Formula  Space group  Theory  Direct absorption edge (α = 1 μm⁻¹) [eV]
SrPbYTaO6  P42/n  ML-r²SCAN shifted to the HSE06 gap  4.43
rhombohedral SrPuN₂  R3̄m, rhombohedral  ML-r²SCAN shifted to the HSE06 gap  1.29
tetragonal RbReO₂F₄  P4̄2₁m, tetragonal  ML-r²SCAN+rVV10 shifted to the HSE06 gap  5.26
orthorhombic RbLi₂NaH₄  Cmcm, orthorhombic  ML-r²SCAN shifted to the HSE06 gap  4.86
monoclinic Cs₂NpO₂(PO₄)₂  Pm, monoclinic  ML-r²SCAN shifted to the HSE06 gap  4.30
rhombohedral CaTh(CN₂)₃  R3, rhombohedral  ML-r²SCAN shifted to the HSE06 gap  5.08
orthorhombic Co₄Ag₈Pd₃PbF₂₈  Imma, orthorhombic  ML-r²SCAN+U shifted to the HSE06 gap  1.92
triclinic Mn₃V₂Ag₆Te₉P₄O₁₄  P1̄, triclinic  ML-r²SCAN+U shifted to the HSE06 gap  1.62
triclinic Mn₃Fe₂Mo(GeO₄)₆  P1, triclinic  ML-r²SCAN+U shifted to the HSE06 gap  2.27
GeH6ZnN10  P21/c  ML-r²SCAN+rVV10 shifted to the HSE06 gap  5.43
monoclinic Cd₂Sn₃O₈  C2/m, monoclinic  ML-r²SCAN shifted to the HSE06 gap  3.51
Zn3Al2Te6  C2  ML-r²SCAN shifted to the HSE06 gap  2.57
Ag2SrZnF6  Fm-3m  ML-r²SCAN shifted to the HSE06 gap  4.86
orthorhombic Na₂₄AtI₂₀Br₃  P2₁2₁2₁, orthorhombic  ML-r²SCAN shifted to the HSE06 gap + SOC  3.96
triclinic Cs₄Ga₂S₅  P1̄, triclinic  ML-r²SCAN+rVV10 shifted to the HSE06 gap  3.98
monoclinic KSrB₅O₉  P2₁/c, monoclinic  ML-r²SCAN shifted to the HSE06 gap  7.60
triclinic Si₁₂H₁₂Br₂N₂S₃  P1̄, triclinic  ML-r²SCAN+rVV10 shifted to the HSE06 gap  3.07
NaBH4  Pnma  ML-r²SCAN shifted to the HSE06 gap  8.17
BaTb2MgO5  Pnma  ML-r²SCAN shifted to the HSE06 gap  5.62
hexagonal Mg₃GeO₅  P6₃mc, hexagonal  ML-r²SCAN shifted to the HSE06 gap  4.09
monoclinic La₂CuGeO₆  C2/m, monoclinic  ML-r²SCAN+U shifted to the HSE06 gap  3.72
monoclinic BaV₂(PO₄)₂  C2/c, monoclinic  ML-r²SCAN+U shifted to the HSE06 gap  3.91
tetragonal SrAu₂F₈  P4/mcc, tetragonal  ML-r²SCAN shifted to the HSE06 gap  5.02
monoclinic CsAcSnS₄  P2₁, monoclinic  ML-r²SCAN+rVV10 shifted to the HSE06 gap  3.59
orthorhombic BaTcO₄Cl  Cmc2₁, orthorhombic  ML-r²SCAN shifted to the HSE06 gap  3.85
triclinic BiB₇H₁₀NO₅  P1̄, triclinic  ML-r²SCAN+rVV10 shifted to the HSE06 gap  4.19
monoclinic Rb₉Ba₂Tl₃Ag₆As₁₂  C2/c, monoclinic  ML-r²SCAN+rVV10 shifted to the HSE06 gap  1.05
trigonal Cs₃AgMg₂Br₈  P3̄m1, trigonal  ML-r²SCAN+rVV10 shifted to the HSE06 gap  4.98
monoclinic Sr₄AsSe₂Cl  Cc, monoclinic  ML-r²SCAN shifted to the HSE06 gap  2.33
tetragonal LiCaMnH₈  I4̄, tetragonal  ML-r²SCAN shifted to the HSE06 gap  4.13
orthorhombic RbPbPS₄  Pnma, orthorhombic  ML-r²SCAN+rVV10 shifted to the HSE06 gap  3.43
monoclinic Sr₂InGeP  P2₁/m, monoclinic  ML-r²SCAN+rVV10 shifted to the HSE06 gap  0.88